ML-r2SCAN meta-GGA predicts that trigonal HfAuGe$_3$ (P-3) has a transverse sound speed of 1.99 km/s. ML-r2SCAN meta-GGA gives cubic ScZrMn$_4$ (F-43m) a transverse sound speed of 3.45 km/s. ML-r2SCAN meta-GGA predicts that orthorhombic BaGe$_3$Zn$_2$ (Cmcm) has a transverse sound speed of 2.45 km/s. ML-r2SCAN meta-GGA predicts that monoclinic Ca$_2$Pd$_5$B$_4$ (C2/m) has a transverse sound speed of 2.75 km/s. ML-r²SCAN+rVV10 predicts that monoclinic PtPS$_4$ (C2/m) has a transverse sound speed of 2.07 km/s. ML-r2SCAN meta-GGA predicts that Nb2ON2F (I4/mmm) has a transverse sound speed of 4.44 km/s. ML-r2SCAN meta-GGA gives monoclinic Ag$_2$UO$_2$(PO$_4$)$_2$ (C2/m) a transverse sound speed of 2.18 km/s. ML-r2SCAN meta-GGA predicts that monoclinic Ti$_4$W$_3$ (P2$_1$/m) has a transverse sound speed of 2.33 km/s. ML-r2SCAN meta-GGA gives rhombohedral Ba$_8$PtAu$_4$ (R-3m) a transverse sound speed of 1.150 km/s. ML-r2SCAN meta-GGA gives tetragonal MoAu$_6$Bi (P4/mmm) a transverse sound speed of 1.129 km/s. ML-r2SCAN meta-GGA predicts that monoclinic La$_3$Si$_4$Pb$_2$ (C2/m) has a transverse sound speed of 2.07 km/s. ML-r2SCAN meta-GGA predicts that triclinic Cu$_2$Mg(AsO$_4$)$_2$ (P1) has a transverse sound speed of 2.99 km/s. ML-r2SCAN meta-GGA gives tetragonal NbPt$_9$Ge$_2$ (P4/mmm) a transverse sound speed of 1.78 km/s. ML-r2SCAN meta-GGA predicts that trigonal ThSe$_2$As$_2$ (P-3m1) has a transverse sound speed of 1.37 km/s. ML-r2SCAN meta-GGA predicts that orthorhombic Sc$_2$AlB$_2$ (Pmn2$_1$) has a transverse sound speed of 5.82 km/s. ML-r2SCAN meta-GGA predicts that monoclinic Yb$_3$PaMn$_2$Rh$_4$N$_{12}$ (Cm) has a transverse sound speed of 2.99 km/s. ML-r2SCAN meta-GGA gives Ba2Sr3Y5B20 (I4/mmm) a transverse sound speed of 3.82 km/s. ML-r2SCAN meta-GGA gives TmAuPb (F-43m) a transverse sound speed of 1.81 km/s. ML-r2SCAN meta-GGA gives monoclinic SrC$_2$ (C2/c) a transverse sound speed of 2.17 km/s. ML-r2SCAN meta-GGA predicts that tetragonal Zr$_4$AuSn (P4/mmm) has a transverse sound speed of 2.10 km/s. ML-r²SCAN+rVV10 gives HfTe5 (Cmcm) a transverse sound speed of 1.38 km/s. ML-r2SCAN meta-GGA gives Ca2TiZn3Pd3 (C2/m) a transverse sound speed of 1.97 km/s. ML-r2SCAN meta-GGA gives hexagonal Sc$_3$SeAl$_3$Ge$_2$ (P-62m) a transverse sound speed of 3.63 km/s. ML-r2SCAN meta-GGA gives hexagonal Ca$_3$CuIn$_2$ (P-6m2) a transverse sound speed of 2.11 km/s.